Formula & Space group & Functional & Formation energy [eV per atom] \\
\hline
LuGaO & P42/mmc, No. 131 & ML-r2SCAN+rVV10 & -2.27 \\